Properties predicted by machine learning for real and hypothetical materials (not calculations):

With ML-r2SCAN+rVV10, we obtain for CoAu2Te5 in C2/c a ΔE_f of -0.01 eV/atom.
With ML-r2SCAN+rVV10, we obtain for glassy Hf–Li–O–N (27.5 at.% Hf, 15.5 at.% Li, 45.6 at.% O and 11.4 at.% N) (remark: a learned potential made the glass) a ρ of 8.06 g/cc.